Rough figures, taken from calculations and perturbed at random

approximate HSE06 gives the O-on-N substitution adjacent to Li substituting for Ga in wurtzite GaN a binding energy, neutral complex from neutral partners of 3.86 eV.
approximate HSE06 gives a complex of substitutional Zn on the Al site and the V_N defect at nearest-neighbour separation in wurtzite AlN a charge transition level (+1/0) below the conduction band minimum of 4.12 eV.
approximate DFT-r2SCAN predicts that vanadium diffusing interstitially in bixbyite In2O3 (3+ charge state, unpaired electrons: 2) has an energy barrier for three-dimensional migration of 1.35 eV.
approximate HSE06 predicts that the Se_As-Zn_Ga complex in cubic GaAs has a binding energy (positive if they attract) (Fermi level at the valence band's top) of 0.16 eV.
approximate r2SCAN gives the -1 state of interstitially diffusing Br in BN (hexagonal) a long-range migration barrier (within the (0 0 1) plane) of 0.35 eV.
approximate HSE06 predicts that the Lu_Hf-Nb_Hf complex in m-HfO2 has a location of ε(+1/0) above the valence band edge of 0.28 eV.
approximate HSE06 predicts that Ge on the Al sublattice adjacent to Si at a site normally held by Al in α-Al2O3 has a transition level above valence band (+2/0) of 4.98 eV.
approximate HSE06 gives Cu_int with charge +1 in C (Fd-3m) (diamond-cubic) (remark: The lowest form's or the saddle's largest moves, in the smaller cell and then in HSE06, add up to over 0.8 Å, so HSE06's value is less sure) a kinetic barrier to long-range diffusion (in all three dimensions) of 0.23 eV.
approximate HSE06 predicts that the Na interstitial in the first coordination shell of one Pt atom in place of a host Si atom in silicon has a binding energy (positive if they attract) (Pt_Si(+1) + Na_i(+1) → Pt_Si–Na_i(+2)) of 0.35 eV.
approximate HSE06 gives Cl replacing a Te atom beside Ag on the Cd site in zinc-blende CdTe (F-43m) a binding energy for E_F pinned at the valence band's top of 0.35 eV.
approximate HSE06 predicts that a Re_W substitution paired with a H interstitial in 2H-WSe2 (P63/mmc) (remark: the donor level of Re_W is probably too deep) has a defect-pair binding energy for Re_W(+1) + H_i(+1) → Re_W–H_i(+2) of -0.35 eV.
approximate HSE06 gives a nearest-neighbor pair of a V_Si vacancy and phosphorus at a silicon site in 4H-SiC (remark: P_Si–v_Si can rearrange into a lower defect) a E(-1/-2) − E_VBM of 2.7 eV.
approximate r2SCAN gives diffusing Cu interstitials [+2] in HfZrO4 (ordered ferroelectric, unpaired electrons: 1) an activation energy for migration (along [1 0 0]) of 1.64 eV.
approximate HSE06 gives the nearest-neighbour pair of a single B atom replacing Mg and the O vacancy in rock-salt MgO (remark: B_Mg–v_O can rearrange into a lower defect) an energy lowering upon pairing, B_Mg(0) + v_O(0) → B_Mg–v_O(0) of 0.7 eV.
approximate HSE06 predicts that O replacing a N atom beside B replacing a Si atom in sinoite (Si2N2O) has a binding energy for all-neutral constituents of 5.87 eV.
approximate HSE06 gives the Ga_Zr-Sc_Zr complex in monoclinic ZrO2 a complex binding energy for total charge -2 of -0.12 eV.
approximate HSE06 gives a single F atom replacing O adjacent to Zr substituting for La in hexagonal La2O3 (remark: a level of F_O–Zr_La(-2) may be missing) a transition level above valence band (-1/-2) of 5.01 eV.
approximate HSE06 predicts that In on interstitial sites in charge state +1 in litharge-type SnO has a migration energy (within the (0 0 1) plane) of 1.09 eV.
approximate HSE06 predicts that the nearest-neighbour pair of Re on the W sublattice and the Cl-on-S substitution in 2H-WS2 (P63/mmc) (remark: the donor level of Re_W is probably too deep) has a charge-neutral pair binding energy of 0.74 eV.
approximate HSE06 gives Ge_i in the 0 charge state in bixbyite Y2O3 an energy barrier for diffusion (excluding formation) (in all three dimensions) of 0.88 eV.
approximate HSE06 predicts that a complex of sulfur at an oxygen site and a potassium atom at an interstitial site in alpha-quartz SiO2 (P3221) (remark: the host may rearrange around S_O–K_i(-1); the host may rearrange around K_i(-1)) has a binding energy (positive if they attract) (S_O(0) + K_i(-1) → S_O–K_i(-1)) of 0.85 eV.
approximate HSE06 gives interstitially diffusing Ca with charge +2 in ZnSe (zinc-blende) an activation energy for migration (in all three dimensions) of 1.6 eV.
approximate HSE06 predicts that Zn on the Ga sublattice as a nearest neighbour of substitutional S on the O site in β-Ga2O3 (C2/m) has a transition level above valence band (+1/-1) of 1.38 eV.
approximate r2SCAN predicts that the Co_Ti-V_Ti pair in TiN (rock-salt) (remark: The lowest form has the vacancy as far from the guest as the definition allows, so they may repel, and be kept together only by the definition) has a rate-limiting migration barrier (in all three dimensions) of 3.36 eV.
approximate HSE06 predicts that Zn on Ga's site next to interstitial H in CuAu-type InGaAs2 (an ordered alloy) has a binding energy evaluated at the conduction band's bottom of 0.82 eV.
approximate HSE06 predicts that Al occupying one Ga site next to the In vacancy in InGaZnO4 (P2/m) (an ordered alloy) (remark: Al_Ga–v_In can rearrange into a lower defect) has a reaction energy gain for Al_Ga(0) + v_In(-3) → Al_Ga–v_In(-3) of -0.24 eV.
approximate HSE06 predicts that Ga replacing a Sn atom next to substitutional N on the O sublattice in cassiterite (SnO2) (remark: Ga_Sn–N_O(+3) has rearranged away from the named sites) has a +3/-1 level, VBM-referenced of 1.83 eV.
approximate HSE06 gives Mg on Zn's site next to Sn on Zn's site in zincite (ZnO) a binding energy (positive if they attract) (Fermi level at mid-gap) of -0.03 eV.
approximate DFT-r2SCAN gives vanadium diffusing interstitially in zinc-blende AlAs (F-43m, #216) (charge state +2, unpaired electrons: 3) a migration energy (Em) for three-dimensional transport of 1.53 eV.
approximate HSE06 gives the Hf_Ge-V_Ge complex in quartz-type GeO2 (remark: Hf_Ge–v_Ge(-2) can rearrange into a lower defect) a ε(-1/-2) − E_V of 4.97 eV.
approximate HSE06 gives the first-neighbour pair formed by the V_O defect and N on the O sublattice in HfSiO4 (I41/amd) (remark: some electrons of v_O(-3) may be the host's own) a binding energy (Fermi level at the conduction band's bottom) of -1.19 eV.